amorphous Zr₀.₆Sn₀.₄O₂ on a 3C-SiC substrate; ML-r2SCAN with hybrid band edges (remark: a learned potential made the glass; this method failed a lab check); conduction band offset (Zr₀.₆Sn₀.₄O₂ relative to 3C-SiC): 0.62 eV
amorphous Si81Mg19 oxide; an ML model of a learned potential; dens.: 2.29 g/cm^3
TmLi₅O₄ [Pbca]; ML-DFT-r2SCAN (remark: without LO-TO splitting); top zone-centre optical mode: 711 1/cm
Bi₂Ir₂O₇(100) (Fd3̄m) deposited on CuI(100) (F4̄3m); ML-r2SCAN+rVV10 (remark: this method failed a lab check); interface separation energy: 0.84 J/m2
amorphous Mg₂Ta₂O₇ on a 4H-SiC substrate; ML-r2SCAN with hybrid band edges (remark: a learned potential made the glass; this method failed a lab check); conduction band offset (Mg₂Ta₂O₇ relative to 4H-SiC): 0.54 eV
SiMgOxNy glass (Si:Mg = 77:23, O:N = 62:38); ML-DFT-r2SCAN (remark: a learned potential made the glass); predicted E_g including tail states: 3.43 eV
Ga2Si2O7 [C2/m]; ML-DFT-r2SCAN; modulus of rigidity: 84 GPa
Ni₂SrTeO₆(120) surface [Ama2], from the bulk band edges; ML-DFT-r2SCAN; ionisation energy: 5.96 eV
Nb(110) (Im3̄m)/AgAlO₂(101̄0) (P6₃/mmc) interface; ML-r2SCAN+rVV10 with HSE06 band edges (remark: this method failed a lab check); n-type Schottky barrier height: 0.81 eV
S₃₇Te₃₄W₂₉ glass; ML-r2SCAN+rVV10 (remark: a learned potential made the glass); dens.: 6.67 g/cm^3
amorphous Ge49Si13Se38; ML-r2SCAN+rVV10 (remark: a learned potential made the glass); energy of formation from the elements: -0.07 eV atom⁻¹
MgP₂ [P4₃2₁2]; ML-GW (G0W0@r2SCAN); predicted E_gap: 2.47 eV
Pnma YF3(101) on P3221 SiO2(10-11), fit 2; ML-r2SCAN+rVV10 with HSE06 band edges; valence band offset of YF₃ with respect to SiO₂: -1.76 eV
Mg₃Te₆Mo₄P₄W(110) surface [F4̄3m]; ML-DFT-r2SCAN; γ_surf: 0.72 J/m2
RhCoRa₃O₆ [C2/c], at a temperature of 300 K; ML-r2SCAN+U; κ_lat without phonon-isotope scattering: 2.00 W m-1 K-1
RuHfLi₄O₆ [C2]; ML-DFT-r2SCAN; hole effective mass m_p*: 5.6 m₀